- Au4YCa2La (space group R-3m): ML-r2SCAN formation enthalpy -0.84 eV atom⁻¹